Machine-learning estimates, not calculations

Pm-3m YZn (111)/Pm-3m cesium bromide (100) interface by ML-estimated r2SCAN+rVV10 (remark: this method failed a lab check: work of separation) → work of separation 0.54 J m⁻²